Machine-learning estimates for real and hypothetical materials

## Co5Ge3 [#193], v_{Co} migration, path: the easiest
ML-r2SCAN on a learned potential's paths results
migration energy ΔE_m: 1.42 eV

## Ca2Si [#225], v_{Ca} migration, ion charge: 2, path: the easiest
ML-r2SCAN on a learned potential's paths results
migration energy ΔE_m: 0.52 eV

## Ca9MgCo2O12 [#47], v_{O} migration, path: the easiest
ML-r2SCAN+rVV10 on a learned potential's paths results
migration energy ΔE_m: 1.50 eV

## SrAgInF6 [#102], F interstitial migration, ion charge: 2, path: the easiest
ML-HSE06 on a learned potential's paths results
migration energy ΔE_m: 0.23 eV

## Sr2Bi2Te5 [P-3m1], Sr migration by the interstitial mechanism, charge: 2, path: the easiest
ML-r2SCAN on a learned potential's paths results
migration energy ΔE_m: 1.06 eV

## Hf [#194], v_{Hf} migration, path: the easiest
ML-r2SCAN on a learned potential's paths results
migration energy ΔE_m: 0.79 eV

## TlGaAlI3 [#3], Al interstitial migration, ion charge: 1, path: the easiest
ML-r2SCAN+rVV10 on a learned potential's paths results
migration energy ΔE_m: 0.45 eV

## RbHgF3 [Pm-3m], Rb migration by the vacancy mechanism, charge: 1, path: the easiest
ML-HSE06 on a learned potential's paths results
migration energy ΔE_m: 0.88 eV

## CaY5Au6 [Cmmm], Y migration by the interstitial mechanism, path: the easiest
ML-r2SCAN on a learned potential's paths results
migration energy ΔE_m: 0.60 eV

## CaGeN2 [#33], v_{Ca} migration, ion charge: 2, path: the easiest
ML-HSE06 on a learned potential's paths results
migration energy ΔE_m: 0.76 eV

## Ca3In2O6 [#139], v_{O} migration, ion charge: -2, path: the easiest
ML-r2SCAN on a learned potential's paths results
migration energy ΔE_m: 0.41 eV

## Mn8V9Ga6SiC6 [#156], C interstitial migration, path: the easiest
ML-r2SCAN on a learned potential's paths results
migration energy ΔE_m: 1.23 eV

## KW5ReAsTe7 [#6], v_{K} migration, path: the easiest
ML-r2SCAN on a learned potential's paths results
migration energy ΔE_m: 1.08 eV

## ThSeS [P-3m1], Se migration by the vacancy mechanism, charge: 2, path: the easiest
ML-HSE06 on a learned potential's paths results
migration energy ΔE_m: 1.33 eV

## GaP2O6F [#15], v_{O} migration, ion charge: 2, path: the easiest
ML-HSE06 on a learned potential's paths results
migration energy ΔE_m: 0.95 eV

## Ga2O3 [#60], v_{Ga} migration, ion charge: 3, path: the easiest
ML-HSE06 on a learned potential's paths results
migration energy ΔE_m: 1.34 eV